Surrogate-model predictions

crystal & symmetry & case & functional & remark & result \\
\hline
diamond cubic Si & Fd-3m & Sb on Si's site next to Zn on Si's site & surrogate HSE06 & - & binding energy (positive if they attract) (between neutral defects) 1.69 eV \\
α-Al2O3 & R-3c & iron in place of one aluminum atom next to lithium on the aluminum site & ML-predicted HSE06 & shallow levels aren't counted & transition level for -1/-2 relative to the VBM 2.14 eV \\
zinc-blende GaAs & F-43m & nearest-neighbour pair of the Cu_Ga substitutional defect and the O_i defect & ML-predicted HSE06 & - & pair binding energy for a Fermi level at mid-gap 0.03 eV \\
baddeleyite-type HfO2 & - & Ti-on-Hf substitution directly beside substitutional W on the Hf site & ML-HSE06 & shallow levels aren't counted & location of ε(+1/0) above the valence band edge 3.45 eV \\
YOF & R-3m & Si on interstitial sites [-2], rhombohedral & surrogate HSE06 & - & activation energy for migration 1.69 eV \\
low quartz (SiO2) & - & nearest-neighbor pair of P substituting for O and a K atom occupying a Si site & ML-predicted HSE06 & - & defect-pair binding energy for K_Si(-3) + P_O(-1) → K_Si–P_O(-4) -0.79 eV \\
wurtzite ZnO & P63mc & nearest-neighbor pair of an extra, interstitial N atom and substitutional F on the O sublattice & ML-HSE06 & - & binding energy with the Fermi level at mid-gap 0.62 eV \\
sphalerite ZnSe & - & B on Zn's site next to a vacancy of Zn & estimated HSE06 & - & fixed-charge binding energy for B_Zn(+1) + v_Zn(-1) → B_Zn–v_Zn(0) 0.71 eV \\
C & Fd-3m & Ti migration by the interstitial mechanism, diamond-cubic, charge +2 & surrogate r2SCAN & - & migration barrier 2.15 eV \\
SiC & - & Ta_Si–V_Si complex in the +4 charge state, 3C & estimated r2SCAN & - & migration barrier 5.09 eV \\
orthorhombic Si2N2O & - & complex of F at a N site and a Ge atom occupying a Si site & surrogate HSE06 & - & fixed-charge binding energy for F_N(0) + Ge_Si(0) → F_N–Ge_Si(0) 1.41 eV \\
monoclinic ZrO2 & - & defect pair of a substitutional N impurity at the O site and a vanadium interstitial defect & ML-predicted HSE06 & - & binding energy (positive if they attract) (between neutral defects) 3.19 eV \\
wurtzite GaN & - & Fe-on-Ga substitution immediately neighbouring an extra Co atom between lattice sites & ML-predicted HSE06 & - & binding energy (positive if they attract) (between neutral defects) 1.52 eV \\
TiO2 & P42/mnm & interstitial Fe atoms with charge +3, rutile & estimated HSE06 & - & long-range migration barrier 1.04 eV \\
cubic BN & - & tin atom occupying a boron site beside oxygen on the nitrogen site & surrogate HSE06 & shallow levels aren't counted & transition level below conduction band (+1/0) 2.42 eV \\
Ga2O3 & C2/m & Br(O) diffusing via V(O), q = +1, β-phase & ML-predicted r2SCAN & - & rate-limiting migration barrier 3.6 eV \\
rutile GeO2 & - & complex of Ti occupying one Ge site and the Cu_i defect at nearest-neighbour separation & surrogate HSE06 & shallow levels aren't counted & position of the +2/+1 level above the VBM 1.81 eV \\
AlAs & F-43m & interstitial tin diffusion, zinc-blende, charge +2 & ML-estimated HSE06 & - & activation energy for migration 1.52 eV \\
TiN & Fm-3m & Co on the N site paired with a N vacancy, rock-salt & ML-predicted r2SCAN & - & migration enthalpy 3.55 eV \\
MgO & Fm-3m & P_Mg bound to a nearest-neighbour Mg vacancy carrying total charge -1, rock-salt & ML-r2SCAN & - & long-range migration barrier 2.74 eV \\
hexagonal La2O3 & - & Cl on O's site next to S on O's site & surrogate HSE06 & - & energy lowering upon pairing, Cl_O(+1) + S_O(+6) → Cl_O–S_O(+7) -0.17 eV \\
2H-MoS2 & P63/mmc & Si on Mo's site next to Ta on Mo's site & estimated HSE06 & shallow levels aren't counted & transition level above valence band (-1/-2) 0.74 eV \\
romarchite (SnO) & - & complex of substitutional In on the Sn sublattice and an extra, interstitial Li atom & ML-predicted HSE06 & - & binding energy at E_F = the valence band's top 0.3 eV \\
wurtzite AlN & - & nearest-neighbour configuration of Ti on the Al sublattice and As on the N sublattice & surrogate HSE06 & shallow levels aren't counted & transition level above valence band (+4/+3) 0.03 eV \\